Estimates for ideal, clean interfaces

According to surrogate r2SCAN+rVV10, a P-3m1 Ag2F(01-11)/R-3m RbYS2(10-14) junction (remark: this method failed a lab check: work of separation) has a work of separation of 0.87 J m⁻². At the surrogate r2SCAN+rVV10 level, a Fm-3m Pb(100)/Cmcm ZrSi(001) junction shows a work of separation of 1.5 J m⁻². According to surrogate r2SCAN+rVV10, a Fm-3m Pb(100)/P-62m TaN(10-11) junction has a work of separation of 1.44 J m⁻². According to surrogate r2SCAN+rVV10, Fd-3m MgIn2S4(100) on I4/mmm Sr2TiO4(001) has a work of separation of 0.58 J m⁻². At the surrogate r2SCAN+rVV10 level, a Fm-3m Au(111)/Pca21 ZrO2(110) junction (remark: this method failed a lab check: work of separation) shows a work of separation of 1.03 J m⁻². At the surrogate r2SCAN+rVV10 level, a Pm-3m Ti3InN(100)/Pnnm In4Se3(010) junction (remark: this method failed a lab check: work of separation) shows a work of separation of 1.19 J m⁻². According to surrogate r2SCAN+rVV10, a P4/mmm FePd(001)/P63/mmc Ti3SiC2(10-12) junction has a work of separation of 4.33 J m⁻². At the surrogate r2SCAN+rVV10 level, a Cmcm ZrSi2(010)/Im-3m Fe(110) junction shows a work of separation of 4.71 J m⁻². According to surrogate r2SCAN+rVV10, a P63/mmc AlTi4N3(0001)/I41/amd Sn(101) junction has a work of separation of 3.5 J m⁻². According to surrogate r2SCAN+rVV10, a Pm-3m ScPt3(110)/Fm-3m InTe(111) junction has a work of separation of 2.88 J m⁻². According to surrogate r2SCAN+rVV10, a Pm-3m VTc(111)/F-43m AlSb(111)A junction (remark: this method failed a lab check: work of separation) has a work of separation of 3.75 J m⁻². At the surrogate r2SCAN+rVV10 level, P-31m BaSb2O6(11-20) on P212121 BaGeO3(001) shows a work of separation of 1.06 J m⁻². According to surrogate r2SCAN+rVV10, a F-43m SiGe(110)/R-3 ZnSnF6(01-12) junction has a work of separation of 0.7 J m⁻². At the surrogate r2SCAN+rVV10 level, an Im-3m Cs(111)/P-6m2 LiPd(0001) junction shows a work of separation of 1.43 J m⁻². According to surrogate r2SCAN+rVV10, a P4/mbm Mo3B2(110)/P2/c InNbO4(110) junction (remark: this method failed a lab check: work of separation) has a work of separation of 2.39 J m⁻². According to surrogate r2SCAN+rVV10, an I4/mmm Na2HgO2(001)/P43212 Y2Ge2O7(001) junction has a work of separation of 0.88 J m⁻². At the surrogate r2SCAN+rVV10 level, Pm-3m TiIr3(110) on P-3m1 MgBr2(0001) (remark: this method failed a lab check: work of separation) shows a work of separation of 0.47 J m⁻². According to surrogate r2SCAN+rVV10, a P63/mmc Ru(10-10)/Fm-3m TbAs(100) junction has a work of separation of 3.17 J m⁻². At the surrogate r2SCAN+rVV10 level, a Fm-3m Au(110)/P-6m2 MoC(11-20) junction shows a work of separation of 2.91 J m⁻². At the surrogate r2SCAN+rVV10 level, a C2/m TiO(20-1)/Pnnm NiSb2(010) junction shows a work of separation of 1.61 J m⁻². At the surrogate r2SCAN+rVV10 level, I4/mcm Fe2B(101) on R-3m RbTbSe2(10-11) (remark: this method failed a lab check: work of separation) shows a work of separation of 0.88 J m⁻². At the surrogate r2SCAN+rVV10 level, an Im-3m Na(110)/I4/mcm Zr2Si(101) junction shows a work of separation of 1.07 J m⁻². At the surrogate r2SCAN+rVV10 level, Pm-3m YbIn(100) on R-3m Bi(0001) shows a work of separation of 1.24 J m⁻². At the surrogate r2SCAN+rVV10 level, matlockite-structured BiOCl(001) covered by Sn(100) (remark: this method failed a lab check: a work of adhesion's change between two substrates) shows a work of separation of 0.29 J m⁻². According to surrogate r2SCAN+rVV10, a Pmmn Cu3Al(001)/P63/mmc Sr(0001) junction has a work of separation of 1.97 J m⁻². According to surrogate r2SCAN+rVV10, a Fm-3m Rh(100)/I4/mmm PbF4(001) junction (remark: this method failed a lab check: work of separation) has a work of separation of 2.11 J m⁻². At the surrogate r2SCAN+rVV10 level, Sn-terminated 211 MAX-structured Zr2SnC(0001) covered by Zr(0001) (remark: this method has passed no lab check, and failed one on pairs that react) shows a work of separation of 3.5 J m⁻². At the surrogate r2SCAN+rVV10 level, a P63/mmc GaS(0001)/Fd-3m MgRh2O4(111) junction shows a work of separation of 0.88 J m⁻². At the surrogate r2SCAN+rVV10 level, a Fd-3m Fe3O4(100)/F-43m ZnSe(100) junction (remark: this method failed a lab check: work of separation) shows a work of separation of 1.1 J m⁻². According to surrogate r2SCAN+rVV10, Fm-3m Ca(100) on P4132 Nb3Al2C(110) has a work of separation of 2.08 J m⁻². According to surrogate r2SCAN+rVV10, Fm-3m LaH2(111) on P42/nmc HfO2(100) (remark: this method failed a lab check: work of separation) has a work of separation of 1.64 J m⁻². At the surrogate r2SCAN+rVV10 level, a Fddd TiSi2(010)/R-3m Sb2Te3(0001) junction (remark: this method failed a lab check: work of separation) shows a work of separation of 0.88 J m⁻².